According to ML-r2SCAN, AlWO4Cl in P4/nmm has a formation energy of -2.5 eV/atom.

At the ML-r²SCAN+rVV10 with HSE06 band edges level, CaO(100)/tetragonal GeO2(101) shows an E_v(CaO) - E_v(GeO2) of 1.9 eV.